Output of a DFT surrogate for known or invented materials:

When amorphous SiO2/HfO2 with a mixed-oxide dipole layer (50% Gd, 50% Sm) is calculated with ML-DFT (r2SCAN) (remark: a learned potential made the glass; this method failed a lab check; the HfO2 is largely crystalline), the ΔVT is -0.475 V. We ran ML-r2SCAN+rVV10 on CaCO3(10-11)/PdS(101) (remark: this method failed a lab check) and found that its ideal work of separation (W_sep) is 0.63 J/m².